Estimates, from a fitted model

For each compound: ML-estimated volume per atom V₀ [Å³]; ML-estimated elastic modulus [GPa]; ML-estimated bulk modulus K [GPa]; ML-estimated formation enthalpy [eV/atom]
intermetallic EuPdAl: 22 75 71 -0.78
K₂SrB₅PO₁₂: 12.5 66 45.4 -2.76
TaI3 [P63/m]: 34 27.4 17.4 -0.54
Tl₂SbO₂: 22 30.9 26.1 -0.90
lanthanum hafnium nitride (La₃Hf₂N₆): 15.9 209 145 -1.76
C₀.₉Si₀.₁: 6.6 881 363 0.07
dysprosium palladium silicide (DyPd₂Si₂): 16.7 151 142 -0.94
TeC₄I₄N₂F₆: 23 11.5 9.0 -0.57
zirconium silver selenide (ZrAg₂Se₃) [#64]: 23 45.7 47.2 -0.79
Li6SiSO8 [I41/amd]: 9.8 96 66 -2.46
K2WSeO6 [Pnma]: 16.1 45.4 31.5 -1.90
zirconium nickel germanide (ZrNiGe): 15.6 224 160 -0.84
KFeB₄S₆F₃: 18.6 35.0 25.0 -1.36
LiCd(HfO3)(OH): 10.8 121 105 -2.38
Ni2PtBO5: 9.6 196 202 -1.48
intermetallic OsCe₂: 26 55 55 -0.25